Estimates, from a fitted model

For each compound: ML-estimated band gap [electron volts]; ML-estimated thermal conductivity [W/(m K)]; ML-estimated formation enthalpy [eV per atom]; ML-estimated bulk modulus B [GPa]
terbium zinc telluride TbZn4Te = 0.74 10 -0.55 63
Ba0.2Zn1.8P3S9 [C2/m] = 2.9 1.8 -0.54 18.8
Hg0.95Co0.05I2 [Cmc21] = 2.6 0.42 -0.33 13.1
cesium calcium rhenium oxide CsCa2ReO6 = 2.8 1.7 -2.50 74
SnTe2Se6 = 1.1 0.75 -0.13 29.1
Y2SiB2O8 = 7.3 5.6 -3.41 181
titanium tin oxide Ti0.95Sn0.05O2 = 3.2 5.8 -3.20 205
P2H18C6IN = 4.6 2.1 -0.13 8.8